KLiOsCl6 (P-31c, #163) | ML-r²SCAN+rVV10 | VB1–VB2 splitting in the spin channel of the VBM 0.01 eV
Na2FeWO6 (R3, #146) | ML-r²SCAN+U | VB1–VB2 splitting in the spin channel of the VBM 0.42 eV
Ra2V2SnGe3O14 (P2_1/c, #14) | ML-r²SCAN+U | VB1–VB2 splitting in the spin channel of the VBM 0.00 eV
NaUNpO6 (Imma, #74) | ML-r²SCAN | VB1–VB2 splitting in the spin channel of the VBM 0.05 eV
LiPb2NpS5 (Cmc21) | ML-r²SCAN+rVV10 | VB1–VB2 splitting in the spin channel of the VBM 0.09 eV
CsTlV2Cl6 (Cc, #9) | ML-r²SCAN+U+rVV10 | VB1–VB2 splitting in the spin channel of the VBM 0.00 eV
Rb3PuCl6 (P2_1/c, #14) | ML-r²SCAN+U | VB1–VB2 splitting in the spin channel of the VBM 0.00 eV
TaH4V(HPO3)2 (Cmc2_1, #36) | ML-r²SCAN+U+rVV10 | VB1–VB2 splitting in the spin channel of the VBM 0.01 eV